Estimates, from a fitted model

# ML-estimated static dielectric constant; ML-estimated bulk modulus [GPa]; ML-estimated Debye temperature θ_D [K]; ML-estimated bandgap [eV]
Ba2YbNb0.3P0.7Ce0.018O6.036, 19 112 375 3.9
barium calcium titanium oxide Ba0.22Ca0.78TiO3, 430 163 573 3.4
Ba2PN3, 17 84 311 2.9
TaO2Cl0.05F0.95, 56 91 339 4.0
calcium tantalum niobium oxide Ca5Ta3NbO15, 33 136 469 4.2
KBC, 12 90 693 1.5
Ti0.25Zr0.25Hf0.23Pt0.02Sn0.25O2, 28 185 490 3.3
NbEuTiO6, 34 160 470 3.5
Cr3.4Fe0.6KO8, 11 93 427 1.0
Ba1.96Zn0.04HoNbCe0.018O6.04, 38 146 428 3.8
barium aluminum arsenide Ba3Al2As4, 17 41.1 233 1.4
thallium copper oxide Tl2CuO4, 18 126 241 1.4
Sr3CdSiAg12P8, 18 69 226 1.0
hafnium lanthanum oxide Hf0.79La0.21O1.943, 20 178 445 5.3
Ca2ZnPd2O7, 13 150 432 1.6
CuFeGeO5H, 10 96 438 2.8
Co4Nb2CaI4O12, 11 57 279 2.1
Ba0.4Sr1.6Ce0.018HoNbO6.04, 31 139 439 3.9
Cr3Zn3Ca6Ge2S20, 12 57 329 1.9
Ba2YbTaCe0.0135Tm0.0045O6.04, 31 141 384 4.0
copper titanium tin oxide CuTi0.2Sn0.8O3, 21 177 497 2.5
LuGeTaO6 (Pbcn), 18 184 455 4.4
SiV4Se8, 13 72 275 0.36
Li3TaAl0.0076B0.0684O4.115, 15 95 483 4.9
HoZrTaO6, 24 167 461 4.5
neodymium titanium niobium oxide NdTiNbO6, 35 139 467 3.5
thulium titanium tantalum oxide TmTiTaO6, 26 161 460 3.6
lutetium neodymium oxide LuNdO3, 24 159 401 5.4
TbCe0.018Mn0.04NbCu1.96O6.04, 18 119 403 2.1
Ba0.1Sr0.9N2O6, 5.5 33.3 286 4.8
bismuth yttrium vanadium oxide Bi0.11Y0.89VO4, 13 132 444 3.4
CuIr2O7Sr2, 16 160 338 0.25